At the ML-r2SCAN+rVV10 level, hexagonal CuS(0001) covered by cubic Ar(110) (remark: this method failed a lab check) shows an interface separation energy of 0.19 J/m^2.
At the ML-r2SCAN level, Sr2MnO4 (Fddd) shows a static dielectric constant of 12.5.
According to an ML model of the study of a defect (r2SCAN+rVV10, against HSE06's band edges, with one trapped carrier's self-interaction removed), a zinc-for-scandium substitution in Ba3ScBi3 (Cmce) (remark: further charges may be stable) has an E_form (mid-gap Fermi level, growth conditions favoring the defect) of 0.49 eV.
At the ML-r2SCAN level, Ag3RhHfO5 (Cmc21) shows a mh of 3.10 m₀.
At the ML-r2SCAN level, MoAl5 on top of SiGe(001) shows an interfacial energy per unit area (γ_int) of 1.14 J/m^2.
According to ML-r2SCAN+U, Ba6CuNiSb4O18 (P-1) has a mh of 3.8 m₀.
According to ML-r2SCAN, Tl2GeO3 (P212121) (T/K = 300) has an isotopically pure lattice thermal conductivity of 0.59 W/(m K).
At the ML model of the study of adsorption in HSE06+D4 (starting from r2SCAN's structures) level, MnCo3Sn8(104) surface (P4/mmm) shows a ΔE_ads of Cl (HSE06-D4) of -1.19 eV.
At the ML-r2SCAN level, YNiZnAl3 (P-6m2) shows a bulk resistivity at room temperature of 17.4 micro-ohm cm.
According to ML-r2SCAN+rVV10, bilayer As2TeO6 (remark: this method failed a lab check) has a separation work of 0.422 J/m^2.
According to ML-r2SCAN with HSE06 band edges, TaB on top of InGaAs2(001) (remark: this method failed a lab check) has an n-type Schottky barrier height of 0.02 eV.
According to ML-BEEF-vdW, on RPBE's structures, AlCoNi2(112) surface (I4/mmm) has a BEEF-vdW nitrogen adsorption energy E_ads of -0.17 eV.
At the ML-r2SCAN on a learned potential's paths level, V_C migration in NbNiC (Cmcm) (path: the easiest) shows an Em of 2.23 eV.
At the ML-r2SCAN level, Li4CoNi2CuSn4(101) surface (P21/m) shows a surface energy per unit area of 0.82 J/m^2.
At the ML-r2SCAN level, osmium diphosphide (Pnnm) shows an optical dielectric constant of 16.4.
At the ML-HSE06 level, K3AgPu2S6 (C2/m) shows an estimated E_gap of 0.99 eV.